potassium difluorophosphate [#62]; ML-r²SCAN; static dielectric constant 4.43
CaCuIn4 [#63], neutral In vacancy, indium-rich environment; ML-r²SCAN; formation energy 0.61 eV